ML-r2SCAN predicts that a (010)-oriented surface of Zn2P2O7 (dizinc pyrophosphate) in Pnma has a VBM depth below vacuum of 7.5 eV.
ML-r2SCAN+rVV10 gives LiNaRb2Te2(411) in Ibam a VBM depth below vacuum of 3.9 eV.
ML-r2SCAN+U predicts that TiMn2O6(0001) in P-31m has a VBM depth below vacuum of 8.3 eV.
ML-r2SCAN predicts that AlLaN2(02-23) in P3121 has a VBM depth below vacuum of 3.9 eV.
ML-r2SCAN+rVV10 predicts that CsNiC3N3(110) in Fm-3m has a VBM depth below vacuum of 6.4 eV.
ML-r2SCAN predicts that the (10-1) surface of Li3BP2O8 in C2/c has a VBM depth below vacuum of 7.0 eV.
ML-r2SCAN gives IrAl4BiBa6O15(010) in Pc a VBM depth below vacuum of 3.2 eV.
ML-r2SCAN+rVV10 gives the (11-1) surface of BeTe2 in P21/c a VBM depth below vacuum of 5.1 eV.
ML-r2SCAN predicts that the (010) surface of Cs2LiAlSbAs in Pc has a VBM depth below vacuum of 1.5 eV.
ML-r2SCAN gives Ga4In2O9(001) in P-1 a VBM depth below vacuum of 6.9 eV.
ML-r2SCAN gives AgHfO5P(010) in C2/c a VBM depth below vacuum of 6.4 eV.
ML-r2SCAN gives a (10-11)-oriented surface of CdHPO3 (cadmium phosphite) in R-3 a VBM depth below vacuum of 7.1 eV.
ML-r2SCAN+rVV10 gives Al4O5(201) in P42/nmc a VBM depth below vacuum of 4.3 eV.
ML-r2SCAN+rVV10 gives a (010)-oriented surface of ZnS (zinc monosulfide) in Pbam a VBM depth below vacuum of 6.4 eV.
ML-r2SCAN predicts that CdTe2(201) in Pa-3 has a VBM depth below vacuum of 5.0 eV.
ML-r2SCAN gives MoFe4SO12(111) in Pbca a VBM depth below vacuum of 7.0 eV.
ML-r2SCAN+rVV10 gives BiAl2InSb2(100) in Imm2 a VBM depth below vacuum of 4.8 eV.
ML-r2SCAN predicts that AuTlLiF6(101) in Pmmm has a VBM depth below vacuum of 7.7 eV.
ML-r2SCAN predicts that WFr3N3(110) in Cmcm has a VBM depth below vacuum of 1.9 eV.
ML-r2SCAN+rVV10 gives SnLuSe3(100) in P21/c a VBM depth below vacuum of 5.5 eV.
ML-r2SCAN predicts that the (100) surface of Mg2GeO4 in Fd-3m has a VBM depth below vacuum of 7.9 eV.
ML-r2SCAN gives Sr4HgS5(100) in I-4 a VBM depth below vacuum of 5.0 eV.
ML-r2SCAN predicts that Pa3Y5N10(151) in C2/m has a VBM depth below vacuum of 3.6 eV.
ML-r2SCAN gives Ag3CrLi2NO2F11(001) in P-1 a VBM depth below vacuum of 6.8 eV.
ML-r2SCAN+rVV10 predicts that a (0001)-oriented surface of FeGeO3 (iron metagermanate) in R-3 has a VBM depth below vacuum of 3.8 eV.
ML-r2SCAN+rVV10 gives Nb3InCa2O10(10-1) in P21/m a VBM depth below vacuum of 5.1 eV.
ML-r2SCAN predicts that MoMn2S4(001) in I-42m has a VBM depth below vacuum of 5.5 eV.
ML-r2SCAN+U predicts that Mn4Y8Ba5O21(001) in I4/m has a VBM depth below vacuum of 3.0 eV.
ML-r2SCAN+rVV10 gives scheelite-type yttrium(III) phosphate(001) a VBM depth below vacuum of 7.6 eV.
ML-r2SCAN+rVV10 predicts that Zn3MgTe4(100) in P-43m has a VBM depth below vacuum of 5.5 eV.
ML-r2SCAN gives AlCl3O9(10-10) in P63 a VBM depth below vacuum of 8.4 eV.
ML-r2SCAN predicts that C20H18N2O8(100) in P-1 has a VBM depth below vacuum of 5.7 eV.